crystal  space group  system  theory  result
hexagonal CaPd2Mg3(10-10) slab  P6/mmm  -  ML-r2SCAN meta-GGA  DFT-r2SCAN CH3 adsorption energy 0.22 eV
Ni21Ge2B6  Fm-3m  (110) surface  ML-RPBE  nitrogen adsorption energy calculated with the RPBE functional -0.41 eV